Ga₂Ag₁₅Ba₂ in R-3m was studied in ML-r²SCAN, where its volume-normalised absorption cross-section of a small spherical particle in water over 400–700 nm equals 30.2 μm²/μm³.
Within ML-r²SCAN, SrGa₆Sn in Cc is found to have a worst-axis resistivity scaling figure of merit ρ0 × λ of 41.5 ×10⁻¹⁶ Ω m².
Within ML-r²SCAN, Cu₂MgSi₂ in I4/mmm is found to have a R at λ = 633 nm of 43.4 %.
Ca14NiPdRh4Au10 in Fmmm was studied in ML-r²SCAN, where its imaginary part of the interband dielectric function at 2 eV equals 11.3.
The (001) surface of Cs2CdHgPdSe10 in Cmmm (from the bulk band edges) was studied in ML-HSE06, where its electron affinity χ equals 3.23 eV.
Within ML-r²SCAN with spin–orbit coupling, C₈H₈ClNO in Cc is found to have a band gap Eg including spin-orbit coupling (r2SCAN) of 3.38 eV.
Ga₃Rh₄Mn₂ in C2/m was studied in ML-r²SCAN, where its ρλ equals 20.8 ×10⁻¹⁶ Ω m².
Sc₂MoO₁₀Se₂ in Pnma was studied in ML-r²SCAN, where its longitudinal speed of sound equals 5.00 km s⁻¹.
Within ML-r²SCAN, HfCuCa₂Se₅ in Cmc2₁ is found to have a maximum plasma energy ħω_p of 2.54 eV.
An As-on-Ga antisite (AsGa) in GaB₃As₄ in P-43m was studied in ML-HSE06 (remark: further charges may be stable), where its (0/-) acceptor level below the conduction band equals 0.01 eV.
VSbPb₂F₁₄ in P4₂22 was studied in ML-r²SCAN, where its highest polar longitudinal optical phonon frequency equals 724 cm-1.
In3AsBr7 in P4/mbm was studied in ML-r²SCAN+U+rVV10 shifted to the HSE06 gap, where its refractive index n in the crystallographic c direction at λ = 589 nm equals 2.42.
Within ML-r²SCAN, CrBa₂H₆ in Fm-3m is found to have a magnetisation μ0M of 0.245 T.
Within ML-r²SCAN, Hf₂Mg₁₄Ga₁₇Ge₇Ir₂₈ in I-4c2 is found to have a K of 170 GPa.
Within ML-r²SCAN, BiTi₄YBa₂O₁₁ in P4mm is found to have a ⟨ε2^inter⟩ (800–2500 nm) of 4.0.
Within ML-r²SCAN with HSE06 band edges, a H interstitial defect (Hᵢ) in calcium gallate (CaGa₂O₄) in Pna2₁ (growth conditions giving the lowest defect formation energy) (remark: further charges may be stable) is found to have a formation energy at the VBM for charge state +1 of -2.24 eV.
Within ML-r²SCAN shifted to the HSE06 gap, Cd₂Hf₂RaRb₂N₂O₅ in C2/m is found to have an absorption threshold for vertical transitions at α = 1 μm⁻¹ of 2.85 eV.
Hf3Mn2Os in P4/mmm was studied in ML-r²SCAN, where its position of the lowest plasmon resonance equals 17.8 eV.
Within ML-r²SCAN, InCo₄Rh₄ in I4/mmm is found to have a lowest plasma frequency ωp of 4.59 eV.
O₇Os₃ in P1 was studied in ML-r²SCAN, where its elastic stiffness constant C33 equals 376 GPa.
Within ML-r²SCAN, Sn₄Pd₄Ca₃ in Immm is found to have an electronic DOS g(EF) of 0.458 per eV per atom.
Within ML-r²SCAN, AuCaF₅ in P-1 (absolute temperature 300 K) is found to have a median group speed of heat-conducting phonon modes of 2.07 km s⁻¹.
Ir₃PdS₈ in C2/m was studied in ML-r²SCAN+rVV10, where its atomisation energy per atom including spin-orbit effects equals 4.55 eV per atom.
RbSe in Fm-3m was studied in ML-r²SCAN, where its average elastic wave velocity vm equals 1.59 km s⁻¹.